Approximate values from a learned model for materials that may not exist (not simulated directly):

Q: What does ML-r²SCAN give for rhombohedral silver niobium selenide AgNbSe2 [No. 166]?
A: The colour CIELAB (L*) is 64.5.

Q: What does ML-r²SCAN give for ZnC(WO4)3 [Pc]?
A: The largest longitudinal d is 15.6 pC/N.

Q: What does ML-r²SCAN give for trigonal magnesium iridium platinum silicide MgIr2Pt3Si2 [No. 156]?
A: The interband ε2 (0.75 eV) is 29.4.

Task: estimate the ML-r²SCAN result for triclinic Zr12Nb6Sn6Pt3Rh [No. 2].
Answer: resistivity times mean free path along worst axis 39.1 ×10⁻¹⁶ Ω m²